Estimates, from a fitted model

# ML-estimated Debye temperature [kelvins]; ML-estimated formation enthalpy [eV per atom]; ML-estimated melting point [K]; ML-estimated atomic volume [Å³ per atom]
Ru$_{2}$Si (space group Fd$\bar{3}$m), 424 -0.37 2026 13.16
Nb$_{4}$SiIr, 385 -0.52 2417 16.44
Ba$_{2}$Cd$_{2}$Na(SeGe)$_{2}$, 215 -0.95 1211 27.9
CeB$_{12}$Ru$_{4}$, 658 -0.44 2198 9.38
AgB$_{6}$H$_{5}$S, 320 -0.12 672 10.88
EuTe13, 142 -0.22 737 33.2
Ti$_{3}$Al$_{0.55}$Ga$_{0.45}$, 465 -0.30 1747 16.69
Mg$_{3}$Cr$_{4}$Ga$_{6}$Te$_{18}$, 187 -0.53 1071 28.9